# A fitted model's guesses for real and hypothetical materials (not first-principles results)

Calculations on NiHfAg2Sn2 in P3m1 with ML-r2SCAN yield a real dielectric function ε_1(633 nm) of 4.1.
Calculations on Y3La4Ga2 in C2/m, #12 with ML-r2SCAN yield a real dielectric function ε_1(633 nm) of -5.8.
With ML-r2SCAN+U, we obtain for MgMn2O6 in P-31m, #162 a real dielectric function ε_1(633 nm) of 4.3.
Calculations on Sr3CoPt2Ga3 in P-62m, #189 with ML-r2SCAN yield a real dielectric function ε_1(633 nm) of -5.8.